Rough figures, taken from calculations and perturbed at random.

For a system consisting of Ga on Cd's site next to Ga on Cd's site in zinc-blende CdTe (F-43m), the approximate hybrid DFT (HSE06) E_bind (neutral defects, positive = bound) is -0.46 eV.
The approximate DFT (r2SCAN) 3D migration barrier for interstitial Mo diffusion in cubic Al5Y3O12 (No. 230, garnet, doubly positive, unpaired electrons: 2) is 1.6 eV.
The value we adopt for the approximate DFT (r2SCAN) segregation energy at the most favorable site of molybdenum in rhodium at 500 K is -0.26 eV.
Next is the B–Ca complex (B_Al–Ca_Al) in wurtzite AlN, where approximate hybrid DFT (HSE06) puts the E_bind ((B_Al-Ca_Al)^{0} formed from B_Al^{0} + Ca_Al^{0}, positive = bound) at 1.23 eV.
Note that the approximate hybrid DFT (HSE06) donor ionization energy (+1/0) for the Ge–Sn complex (Ge_C–Sn_C) in cubic diamond (C) (remark: Ge_C–Sn_C(+1) may not be converged; Ge_C–Sn_C(0) may not be converged) is about 4.26 eV.
At the approximate r2SCAN with HSE06 band edges level, the Ec − EF at the interface for a film of ZrB2 on 4H-SiC(0001) (remark: this method failed its lab check) is 1.30 eV.
With approximate hybrid DFT (HSE06), the E_bind (neutral defects, positive = bound) for a zinc divacancy (V_Zn–V_Zn) in zincblende ZnSe (No. 216) (remark: v_Zn–v_Zn(0) can rearrange into a lower defect; the host may rearrange around v_Zn–v_Zn(0); v_Zn–v_Zn can rearrange into a lower defect) is about 1.63 eV.
Approximate hybrid DFT (HSE06) | H as an interstitial at the interface of Ge on Si(001) (1.69×10¹⁴ per cm²) | E_seg (from bulk Si) | about 0.0 eV
If you need the three-dimensional diffusion barrier (upper limit) for Fe migration by the interstitial mechanism in Ga2O3 (C2/m, β-phase, charge +3, unpaired electrons: 5), approximate DFT (r2SCAN) gives 1.2 eV.
Next is an amorphous Ti0.50Si0.50 contact on Si (sample 2) with C at void site 3 of the film, next to 1 Ti and 4 Si atoms, where approximate r2SCAN (VASP, relaxed) puts the electron Schottky barrier shift ΔφBn at 0.15 eV.
For the Hf–vacancy pair moving on the In sublattice in cubic InP (No. 216, zinc-blende, doubly negative), the approximate DFT (r2SCAN) highest saddle-point energy for solute jumps is about 1.29 eV.
Result for the La–vacancy complex (La_Ca–V_Ca) in α-CaF2 (remark: the host may rearrange around La_Ca–v_Ca(+1)), approximate hybrid DFT (HSE06) level, donor ionization energy (+1/0): about 8.0 eV.
